Calculated results with some random noise added

α-Ge, Sn_Ge-Sn_Ge complex by approximate HSE06 => binding energy for E_F pinned at the conduction band's bottom -0.24 eV